CsRb$_{2}$GaPb$_{3}$Sn (P$\bar{1}$) by ML-r2SCAN+rVV10 → predicted least direct gap 0.67 eV